Estimates for ideal, clean interfaces

| compound | functional | remark | work of separation W$_{sep}$ [J m-2] |
|---|---|---|---|
| monoclinic CuAl(001)/cubic ZnGa$_2$O$_4$(111) interface | surrogate r²SCAN+rVV10 | this method failed a lab check: work of separation | 2.65 |
| R-3m RbTmS2(0001) on P63mc BeO(10-10) | surrogate r²SCAN+rVV10 | - | 0.23 |
| cubic CuBr(100)/tetragonal BiOI(001) interface | surrogate r²SCAN+rVV10 | - | 0.38 |
| C49 ZrSi$_2$(001)/orthorhombic Rh$_2$O$_3$(010) interface | surrogate r²SCAN+rVV10 | this method failed a lab check: work of separation | 3.68 |